crystal, symmetry, case, functional, remark, result
BaMgPtAg, R3m, -, ML-r2SCAN meta-GGA, -, bulk modulus 46.3 GPa
tetragonal AlGa₃Ag₂₀Bi₄, No. 123, -, ML-r2SCAN meta-GGA, -, predicted band gap 0.00 eV
monoclinic Y₄Mg₇Si₆, No. 12, -, ML-r2SCAN meta-GGA, -, shear modulus 50 GPa
R-3m Tl2O(0001) on 6H SiC(0001)B, -, -, ML-r2SCAN+rVV10, this method failed a lab check, work of separation 1.08 J/m²
AgZnBTe3, C2/m, -, ML-r2SCAN+rVV10, -, predicted band gap 0.62 eV
SrFe(CO3)2, P-1, "(011) surface, from the bulk band edges", ML-HSE06 hybrid DFT, -, ionization potential 5.44 eV
monoclinic SrIr₅O₈, No. 14, (100)-oriented surface, ML-r2SCAN meta-GGA, -, surface energy 1.13 J/m²
TiS₃(001) with a hexagonal CdSe(0001)A overlayer, -, -, ML-r2SCAN+rVV10 with HSE06 band edges, -, valence offset (film less substrate) 0.29 eV
cubic SiAs₄Te₈, No. 216, "(110)-oriented surface, from the bulk band edges", ML-r2SCAN+rVV10, -, ionization potential 5.05 eV
MgSnAsP, I212121, (010) surface, ML-r2SCAN+rVV10, -, ionization potential 5.54 eV
amorphous Mo7Se49Te44, -, -, ML-r2SCAN+rVV10, a learned potential made the glass, Young's modulus 17.8 GPa
BaMgB2O5, P1, -, ML-r2SCAN+U, -, mean electron effective mass 0.53 electron masses